{"formula": "KRaBO₄", "sg": "I4mm", "xc": "ML-r2SCAN", "electron effective mass for density of states calculations [m_0]": 1.1}
{"formula": "Mg₄Sc₂TaGa₁₆Co₄₈", "sg": "I4/mmm", "xc": "ML-r2SCAN", "optical absorption per unit volume of a small spherical particle in water between 700 and 1350 nm [μm²/μm³]": 4.7}
{"formula": "La₂AgGa₇", "sg": "P4mm", "xc": "ML-r2SCAN", "L*": 82}
{"formula": "Al₅Hf₆N₁₀", "sg": "P3m1", "xc": "ML-r2SCAN", "average volume per atom [Å3/atom]": 12}